# Values estimated by a neural network (not calculations)

Task: estimate the ML-DFT-HSE06 result for a P$_{\mathrm{I}}$ center in Ca$_3$I$_3$P in No. 221 (remark: further charges may be stable).
Answer: (+1/0) thermodynamic transition level above the valence band edge 0.48 eV

Q: What does ML-r2SCAN+U give for Ba$_3$Mn$_4$O$_8$Sr in No. 56?
A: The K$_0$ is 91 GPa.